Machine-learning estimates for known or invented materials (not calculations)

Formula  Theory  Remark  n-SBH [eV]
GaSb (110) contacted by Ag (110)  ML-r2SCAN+rVV10 with HSE06 band edges  this method failed a lab check  0.6
Fm-3m Rh(110) on P213 FeSi(100)  ML-r2SCAN+rVV10 with HSE06 band edges  this method failed a lab check  0.8
R32 Ni3Se2(01-12) on I4/mmm Ba2SnO4(001)  ML-r2SCAN+rVV10 with HSE06 band edges  this method failed a lab check  2.2
SrMg2Sb2 (10-11) contacted by TiAlN2 (001) [rock salt (100)], lattice match 4  ML-r2SCAN+rVV10 with HSE06 band edges  this method failed a lab check  0.1
P63/mcm Zr5Ge3(10-10) on Fm-3m MgSe(100)  ML-r2SCAN+rVV10 with HSE06 band edges  this method failed a lab check  -0.1
NaNO3 (10-14) contacted by NdS (100)  ML-r2SCAN+rVV10 with HSE06 band edges  this method failed a lab check; 4f levels left out  0.6
P6422 TaSi2(10-10) on P4/nmm LaSF(001)  ML-r2SCAN+rVV10 with HSE06 band edges  this method failed a lab check  -0.1
ZrSe2 (0001) contacted by TiAl3 (101)  ML-r2SCAN+rVV10 with HSE06 band edges  this method failed a lab check  0.2